Output of a DFT surrogate (not first-principles results).

We ran ML-r2SCAN on non-crystalline (SnO2)0.677(SiO2)0.156(GeO2)0.125(In2O3)0.042 (remark: a learned potential made the glass) and found that its static dielectric constant is 12.4. We ran ML-r2SCAN on non-crystalline (Ga2O3)0.274(GeO2)0.51(WO3)0.217 (remark: a learned potential made the glass) and found that its static dielectric constant is 8.2. We ran ML-r2SCAN on non-crystalline (SrO)0.537(Al2O3)0.25(SiO2)0.212 (remark: a learned potential made the glass) and found that its static dielectric constant is 9.7. We ran ML-r2SCAN on non-crystalline (La2O3)0.235(SiO2)0.444(WO3)0.321 (remark: a learned potential made the glass) and found that its static dielectric constant is 12.1. We ran ML-r2SCAN on a-Hf54In32Ti14 (remark: a learned potential made the glass) and found that its static dielectric constant is 18.3. We ran ML-r2SCAN on non-crystalline (Ga2O3)0.55(ZnO)0.45 (remark: a learned potential made the glass) and found that its static dielectric constant is 11.6. We ran ML-r2SCAN on non-crystalline (In2O3)0.439(SnO2)0.388(ZnO)0.173 (remark: a learned potential made the glass) and found that its static dielectric constant is 15.7. We ran ML-r2SCAN on non-crystalline Ge23As35Te42 (remark: a learned potential made the glass) and found that its static dielectric constant is 20.5. We ran ML-r2SCAN on non-crystalline Ba0.47Y0.37Hf0.16O0.819N0.351 (remark: a learned potential made the glass) and found that its static dielectric constant is 18.4. When non-crystalline Ge24Se48S28 is calculated with ML-r2SCAN (remark: a learned potential made the glass), the static dielectric constant is 6.72. We ran ML-r2SCAN on non-crystalline (SiO2)0.795(K2O)0.175(In2O3)0.03 (remark: a learned potential made the glass) and found that its static dielectric constant is 5.75. We ran ML-r2SCAN on amorphous Si75Al16P9 oxide (remark: a learned potential made the glass) and found that its static dielectric constant is 4.10. We ran ML-r2SCAN on non-crystalline Si0.69Al0.31O0.884N0.64 (remark: a learned potential made the glass) and found that its static dielectric constant is 7.14. When non-crystalline (B2O3)0.75(Na2O)0.25 is calculated with ML-r2SCAN (remark: a learned potential made the glass), the static dielectric constant is 5.03. When non-crystalline (In2O3)0.361(SiO2)0.354(ZnO)0.286 is calculated with ML-r2SCAN (remark: a learned potential made the glass), the static dielectric constant is 12.1. We ran ML-r2SCAN on amorphous Hf74Al20Si6 oxynitride with 50% N (remark: a learned potential made the glass) and found that its static dielectric constant is 20.8. When amorphous Ti56Ga18La16Hf10 oxide is calculated with ML-r2SCAN (remark: a learned potential made the glass), the static dielectric constant is 23.8. When non-crystalline Ge26Te63Se11 is calculated with ML-r2SCAN (remark: a learned potential made the glass), the static dielectric constant is 23.6. We ran ML-r2SCAN on amorphous Si96Hf4 oxide (remark: a learned potential made the glass) and found that its static dielectric constant is 4.01. We ran ML-r2SCAN on amorphous Zn38In28Al22Ge12 oxide (remark: a learned potential made the glass) and found that its static dielectric constant is 12.2. When amorphous In oxynitride with 45% N is calculated with ML-r2SCAN (remark: a learned potential made the glass), the static dielectric constant is 19.4. We ran ML-r2SCAN on non-crystalline La0.9Si0.1O0.874N0.45 (remark: a learned potential made the glass) and found that its static dielectric constant is 27.7. When amorphous 58Ga2O3·42La2O3 is calculated with ML-r2SCAN (remark: a learned potential made the glass), the static dielectric constant is 17.2. We ran ML-r2SCAN on amorphous Si56Zr44 oxynitride with 46% N (remark: a learned potential made the glass) and found that its static dielectric constant is 14.5. We ran ML-r2SCAN on non-crystalline La0.55Hf0.45O1.409N0.211 (remark: a learned potential made the glass) and found that its static dielectric constant is 23.5. When non-crystalline Si0.74Te0.17Y0.09O0.516N0.959 is calculated with ML-r2SCAN (remark: a learned potential made the glass), the static dielectric constant is 10.2. When non-crystalline (SiO2)0.82(GeO2)0.18 is calculated with ML-r2SCAN (remark: a learned potential made the glass), the static dielectric constant is 4.07. We ran ML-r2SCAN on amorphous Pd34La23Ti22Zr21 oxide (remark: a learned potential made the glass) and found that its static dielectric constant is 21.7. When amorphous Si57B43 oxynitride with 55% N is calculated with ML-r2SCAN (remark: a learned potential made the glass), the static dielectric constant is 5.43. We ran ML-r2SCAN on non-crystalline (Ga2O3)0.496(GeO2)0.4(P2O5)0.104 (remark: a learned potential made the glass) and found that its static dielectric constant is 8.8. We ran ML-r2SCAN on amorphous Si18Ag22S60 (remark: a learned potential made the glass) and found that its static dielectric constant is 10.1. We ran ML-r2SCAN on non-crystalline In0.84La0.16O0.557N0.628 (remark: a learned potential made the glass) and found that its static dielectric constant is 20.9.